Crystal	Method	ρ [g/cm3]
amorphous Se-Ga-Sn (27 at.% Ga and 5 at.% Sn, balance Se)	an ML model of a learned potential	4.56